At the ML-r2SCAN level, strontium gallate in Fd$\bar{3}$m, No. 227 (at 300 K) shows a lattice contribution to thermal conductivity in the isotopically pure limit of 3.2 W/m-K.
According to ML-r²SCAN+rVV10, amorphous Sn52Al22In19Ga7 oxide (remark: a learned potential made the glass) has a mass density (ρ) of 6.02 g/cm^3.
At the ML-r²SCAN and r²SCAN+rVV10 level, Cs2Ba4CdBi2As2 in P-1 shows a high-frequency relative permittivity of 7.82.
At the ML-r²SCAN and r²SCAN+rVV10 level, Cs2TeBr6 in Fm-3m shows a static k value of 7.0.
According to ML-r²SCAN+rVV10, Cs$_2$Mn$_3$VCdTe$_7$ in P$\bar{4}$3m, No. 215 has a shear modulus G of 8.1 GPa.
According to ML-r²SCAN+rVV10, francium tungsten oxide (Fr$_2$WO$_4$) in C2, No. 5 has an estimated energy gap of 4.74 eV.
According to ML-r2SCAN, NaCo3O6 in C2/m has an incompressibility of 79 GPa.
According to ML-r²SCAN+rVV10, a (310)-oriented surface of strontium lanthanum silver selenide (Sr$_2$LaAgSe$_4$) in P2/m, No. 10 has a γ$_{surf}$ of 0.53 J m-2.